Calculated results with some random noise added

At the approximate HSE06 level, substitutional Al on the Hf site and Si substituting for Hf on neighbouring sites in polar orthorhombic HfO2 (remark: the host may rearrange around Al_Hf–Si_Hf(+1)) shows a charge transition level (+1/0) below the conduction band minimum of 4.99 eV.
At the approximate HSE06 level, As on Si's site next to a vacancy of Si in 4H-SiC (remark: As_Si–v_Si(0) can rearrange into a lower defect; As_Si–v_Si can rearrange into a lower defect; v_Si can rearrange into a lower defect) shows an energy released by the reaction As_Si(+1) + v_Si(-1) → As_Si–v_Si(0) of 0.42 eV.
At the approximate HSE06 level, Zr on Al's site next to Zr on Al's site in α-Al2O3 (R-3c) shows a ε(+2/+1) referenced to the valence band edge of 4.54 eV.